* melt-quenched amorphous Ti<sub>0.44</sub>Al<sub>0.43</sub>La<sub>0.13</sub>O<sub>x</sub>: ML-r²SCAN+rVV10 (remark: a learned potential made the glass) formation energy -3.4 eV/atom
* melt-quenched amorphous Ta<sub>0.62</sub>Ge<sub>0.25</sub>Ti<sub>0.13</sub>O<sub>x</sub>: ML-r²SCAN+rVV10 (remark: a learned potential made the glass) formation energy -2.8 eV/atom
* melt-quenched amorphous P<sub>0.54</sub>Si<sub>0.46</sub>O<sub>x</sub>: ML-r²SCAN+rVV10 (remark: a learned potential made the glass) formation energy -2.5 eV/atom
* amorphous Ge35Te18S31Se16: ML-r²SCAN+rVV10 (remark: a learned potential made the glass) formation energy -0.2 eV/atom